A fitted model's guesses for known or invented materials.

## InSrCu2 (Fm-3m, cubic), (100)-oriented surface
ML-r2SCAN results
WF: 3.18 eV

## La2Hf2P3Pd14Pt3 (P6_3/mcm, hexagonal), (10-12)-oriented surface
ML-r2SCAN results
WF: 4.22 eV

## YPt2Zn (Pnma), (001) surface
ML-RPBE results
WF: 3.92 eV

## CdBi6S5 (C2/m, monoclinic), (10-1)-oriented surface
ML-r2SCAN results
WF: 4.00 eV

## Ir9Se2 (P-31m, trigonal), (0001)-oriented surface
ML-r2SCAN results
WF: 4.84 eV

## Co4Fe7Si (P4_2/m, tetragonal), (120)-oriented surface
ML-r2SCAN results
WF: 4.47 eV

## ScSi (Pnma, orthorhombic), (112)-oriented surface
ML-r2SCAN results
WF: 4.02 eV

## ZnCoMn2 (P4/nmm, tetragonal), (001)-oriented surface
ML-r2SCAN results
WF: 4.03 eV